Estimated by a model fitted to DFT

estimated hybrid DFT (HSE06) gives Hf migration by the interstitial mechanism in SiC in P63mc (4H, charge +2) a migration barrier of 2.37 eV.

ML-predicted hybrid DFT (HSE06) gives the sulfur–fluorine complex (S$_\text{O}$–F$_\text{O}$) in ferroelectric orthorhombic HfO$_{2}$ (remark: shallow levels aren't counted) an ε(+3/+5) − E$_{v}$ of 1.23 eV.